Machine-learning estimates, not calculations

Within surrogate r2SCAN+rVV10, LaAsTe(100) on AlAs(100) is found to have a work of separation of 0.95 J/m². Pt3Sn(111) on a MgF2(110) substrate was studied in surrogate r2SCAN+rVV10 (remark: this method failed a lab check: a work of adhesion's change between two substrates), where its work of separation equals 0.52 J/m². P4/nmm ZrSiS(001) on Pnnm Pd2B(010) was studied in surrogate r2SCAN+rVV10, where its work of separation equals 1.18 J/m². Within surrogate r2SCAN+rVV10, IrSi(010) on Dy(10-11) is found to have a work of separation of 3.9 J/m². Within surrogate r2SCAN+rVV10, CoGa(111) on Ir2P(111) is found to have a work of separation of 5.11 J/m². Within surrogate r2SCAN+rVV10, Al(110) on ScPd3(111) is found to have a work of separation of 3.12 J/m². Within surrogate r2SCAN+rVV10, InP(110) on AgInS2(101) is found to have a work of separation of 0.8 J/m². Within surrogate r2SCAN+rVV10, Im-3m V(100) on P6/mmm BaAg5(10-10) is found to have a work of separation of 2.52 J/m². Rh(110) on In(110) was studied in surrogate r2SCAN+rVV10, where its work of separation equals 3.55 J/m². Within surrogate r2SCAN+rVV10, P21 AsS2(100) on Cmc21 Rb2S3(110) is found to have a work of separation of 0.36 J/m². KLaS2(10-14) on TlCl(100) was studied in surrogate r2SCAN+rVV10, where its work of separation equals 0.3 J/m². Within surrogate r2SCAN+rVV10, Mo3Ga(100) on NbPd3(001) is found to have a work of separation of 4.62 J/m². Mg(0001) on YAg(111) was studied in surrogate r2SCAN+rVV10, where its work of separation equals 1.79 J/m². TaMoN(001) on TaN(10-11) (P-62m) was studied in surrogate r2SCAN+rVV10, where its work of separation equals 2.44 J/m². Within surrogate r2SCAN+rVV10, Cu(111) on a BaSO4(100) substrate (remark: this method failed a lab check: a work of adhesion's change between two substrates) is found to have a work of separation of 0.52 J/m². RuO2(110) on Ta2Ni(101) was studied in surrogate r2SCAN+rVV10, where its work of separation equals 4.72 J/m².